These calculated values have been blurred a little, so none is exact

4H-SiC, migration of the Fe interstitial, q = +2; approximate r²SCAN (remark: At the highest saddle the closed shell isn't the lowest electronic state; If the spin changes on the way, to 4 unpaired electrons, the barrier in r2SCAN could be as low as 2.48 eV; If the spin changes on the way, to 4 unpaired electrons, the barrier in HSE06 could be as low as 2.27 eV; If the spin changes on the way, to 2 unpaired electrons, the barrier in r2SCAN in the smaller cell could be as low as 2.63 eV); migration barrier (within the (0 0 1) plane) 3.16 eV
GaAs, N–Sn defect pair (N_As–Sn_Ga); approximate HSE06; binding energy (positive if they attract) (Fermi level at the valence band's top) -0.4 eV
cubic Y2O3 (space group Ia-3), Ca on Y's site next to a vacancy of Y; approximate HSE06 (remark: the host may rearrange around Ca_Y–v_Y(-1)); transition level above valence band (-1/-3) 2.6 eV
Si, Ag–H defect pair (Ag_Si–Hᵢ); approximate HSE06 (remark: at or just beyond a band edge in HSE06); transition level above valence band (-1/-2) 0.96 eV
cassiterite (SnO₂), N–Ta defect pair (N_O–Ta_Sn); approximate HSE06; binding energy (positive if they attract) (N_O(0) + Ta_Sn(+1) → N_O–Ta_Sn(+1)) -0.12 eV
zinc-blende BN, vacancy-assisted diffusion of substitutional Ca on B sites, q = -4; approximate r²SCAN; migration barrier (in all three dimensions) 3.7 eV
ZnO, Ag–In defect pair (Ag_Zn–In_Zn); approximate HSE06; binding energy (positive if they attract) (Ag_Zn(0) + In_Zn(+1) → Ag_Zn–In_Zn(+1)) 0.18 eV
monoclinic HfO₂, F–Sc defect pair (F_O–Sc_Hf); approximate HSE06; binding energy (positive if they attract) (between neutral defects) 5.67 eV